| crystal | space group | method | result |
|---|---|---|---|
| Cd2Mg5FeSnS9 | Cm | ML-DFT-r2SCAN | predicted bandgap 0.7 eV |
| Au3Cu on AlP(001) | - | ML-DFT-r2SCAN | γ_int 0.6 J m⁻² |
| glassy SiO2-Y2O3-Al2O3 (17.3 mol% Y2O3 and 16 mol% Al2O3, balance SiO2) | - | an ML model of a learned potential | density 3.2 g cm⁻³ |
| Sc3Al3GaCuZn | P-6 | ML-DFT-r2SCAN | ħω_p 2.8 eV |
| As7 Ga8 Sb1 | F-43m, No. 216 | ML-DFT-r2SCAN | E_f -0.4 eV/atom |
| La1 O6 Ta1 Ti1 | P-31c, No. 163 | ML-DFT-r2SCAN | valence-band hole effective mass 2.3 m0 |
| CaGaIO6 | I41 | ML-DFT-r2SCAN | electronic part of the relative permittivity (ε_el) 3.4 |
| hexagonal CdS(10-10)/MgSb2O6(001) heterostructure | - | ML-r2SCAN+rVV10 with HSE06 band edges | valence-band offset (film minus the substrate) 1.1 eV |